## orthorhombic PuV$_{4}$H$_{33}$Br$_{15}$N$_{9}$Cl$_{5}$ (Pnma)
ML-r2SCAN+U+rVV10 results
average volume per atom: 14.9 Å3/atom

## tetragonal Sc$_{5}$TaC$_{6}$ (P4mm)
ML-r2SCAN results
average volume per atom: 12.4 Å3/atom

## orthorhombic SiSb$_{2}$Te$_{3}$S$_{2}$ (Fddd)
ML-HSE06 results
average volume per atom: 32.0 Å3/atom

## triclinic Sm$_{8}$CoAl$_{7}$O$_{24}$ (P$\bar{1}$)
ML-r2SCAN results
average volume per atom: 10.5 Å3/atom